Estimated by a model fitted to DFT

{"compound": "baddeleyite-type HfO2", "system": "V_Hf-Al_Hf", "method": "ML-hybrid DFT (HSE06)", "complex binding energy (energy cost of separating the pair) for Fermi energy at mid-gap [eV]": -0.01}
{"compound": "GeO2", "space_group": "P3121", "system": "Mo migration by the interstitial mechanism, α-quartz, charge +3", "method": "surrogate DFT (r2SCAN)", "migration barrier [eV]": 1.12}
{"compound": "β-N4Si3", "system": "Na_Si-Fe_Si", "method": "ML-predicted hybrid DFT (HSE06)", "remark": "shallow levels aren't counted", "(4−/5−) transition level above the valence band [eV]": 4.98}
{"compound": "molybdenite (MoS2)", "space_group": "P63/mmc", "system": "Li_i-Nb_Mo", "method": "estimated hybrid DFT (HSE06)", "complex binding energy (energy cost of separating the pair) for Nb_Mo (q = -1) + Li_i (q = +1) ⇌ (Nb_Mo-Li_i) (q = 0) [eV]": 0.37}
{"compound": "Si", "system": "Pt_Si-Ag_Si", "method": "surrogate hybrid DFT (HSE06)", "complex binding energy (energy cost of separating the pair) for neutral pair from neutral constituents [eV]": 1.54}
{"compound": "low quartz (O2Si)", "system": "V_O-Sn_Si", "method": "estimated hybrid DFT (HSE06)", "remark": "shallow levels aren't counted", "(1−/2−) double acceptor level above the valence band [eV]": 7.49}
{"compound": "α-Al2O3", "space_group": "R-3c", "system": "Li on Al's site next to Sn on Al's site", "method": "estimated hybrid DFT (HSE06)", "complex binding energy (energy cost of separating the pair) for Li_Al (q = -2) + Sn_Al (q = +1) ⇌ (Li_Al-Sn_Al) (q = -1) [eV]": 1.2}
{"compound": "CuAu-type In0.5Ga0.5As", "system": "Sb_Ga-Mo_In, chemically ordered alloy", "method": "surrogate hybrid DFT (HSE06)", "remark": "shallow levels aren't counted", "(3+/2+) triple donor level above the valence band [eV]": 0.1}
{"compound": "monoclinic O2Zr", "space_group": "P21/c", "system": "Hf_Zr-Cu_Zr", "method": "estimated hybrid DFT (HSE06)", "complex binding energy (energy cost of separating the pair) for Cu_Zr (q = 0) + Hf_Zr (q = 0) ⇌ (Cu_Zr-Hf_Zr) (q = 0) [eV]": 0.04}
{"compound": "InP", "system": "zirconium interstitial migration, neutral", "method": "ML-estimated hybrid DFT (HSE06)", "migration barrier [eV]": 1.42}
{"compound": "GaP", "space_group": "F-43m", "system": "Ta migration by the interstitial mechanism, zinc-blende, charge +1", "method": "ML-DFT (r2SCAN)", "migration barrier [eV]": 1.57}
{"compound": "A-type La2O3", "system": "Ge_La-Ca_La", "method": "ML-predicted hybrid DFT (HSE06)", "complex binding energy (energy cost of separating the pair) for neutral pair from neutral constituents [eV]": 3.7}
{"compound": "ceria (CeO2)", "space_group": "Fm-3m", "system": "Ga on O's site next to interstitial N", "method": "ML-hybrid DFT (HSE06)", "remark": "shallow levels aren't counted", "(8+/6+) transition level above the valence band [eV]": 0.75}
{"compound": "tetragonal HfO4Si", "space_group": "I41/amd", "system": "Zr_Hf-Sc_Hf", "method": "ML-estimated hybrid DFT (HSE06)", "remark": "shallow levels aren't counted", "(0/1−) acceptor level above the valence band [eV]": 0.47}
{"compound": "4H-CSi", "system": "sulfur interstitial migration, -2 charge state", "method": "ML-DFT (r2SCAN)", "migration barrier [eV]": 1.76}
{"compound": "zinc blende Si0.5Ge0.5", "system": "P_Ge-Be_Si, chemically ordered alloy", "method": "ML-estimated hybrid DFT (HSE06)", "complex binding energy (energy cost of separating the pair) for Be_Si (q = -2) + P_Ge (q = +1) ⇌ (Be_Si-P_Ge) (q = -1) [eV]": 1}